Surrogate-model predictions

[ML-estimated HSE06] 4H-SiC (P63mc), Lu_C-Bi_Si pair (remark: shallow levels aren't counted): (0/-2) defect level above the top of the valence band = 2.85 eV
[ML-estimated HSE06] monoclinic HfO2 (P21/c), vacancy of Hf next to interstitial O (remark: shallow levels aren't counted): (-2/-4) defect level above the top of the valence band = 2.47 eV
[surrogate HSE06] monoclinic ordered Hf0.5Zr0.5O2 (Pc), In_Zr-Ga_Hf pair, ordered alloy structure (remark: shallow levels aren't counted): (-2/-4) defect level above the top of the valence band = 5.41 eV
[surrogate HSE06] alpha-BeO, Ta_Be-B_Be pair (remark: shallow levels aren't counted): (-2/-3) defect level above the top of the valence band = 8.43 eV
[ML-HSE06] tetragonal TiSrO3, Sb_Ti-Nb_Ti pair (remark: shallow levels aren't counted): (+2/+1) defect level above the top of the valence band = 3.37 eV
[estimated HSE06] ZnO, Ge_Zn-Ge_Zn pair (remark: shallow levels aren't counted): (+4/+2) defect level above the top of the valence band = 1.39 eV
[ML-HSE06] HfSiO4 (I41/amd), Cd on Si's site next to interstitial C (remark: shallow levels aren't counted): (-3/-4) defect level above the top of the valence band = 5.56 eV
[ML-HSE06] Ge, Ga_Ge-Au_Ge pair (remark: shallow levels aren't counted): (-1/-2) defect level above the top of the valence band = 0.51 eV
[surrogate HSE06] monoclinic ZrO2 (P21/c), B on Zr's site next to Ta on Zr's site (remark: shallow levels aren't counted): (0/-1) defect level above the top of the valence band = 4.78 eV
[ML-predicted HSE06] rhombohedral LaAlO3 (R-3c), Mn on La's site next to interstitial N (remark: shallow levels aren't counted): (+3/+2) defect level above the top of the valence band = 0.98 eV
[ML-predicted HSE06] hexagonal La2O3 (P-3m1), Li_i-In_La pair (remark: shallow levels aren't counted): (+1/-1) defect level above the top of the valence band = 4.52 eV
[surrogate HSE06] α-Al2O3, W_Al-C_Al pair (remark: shallow levels aren't counted): (+2/+1) defect level above the top of the valence band = 3.89 eV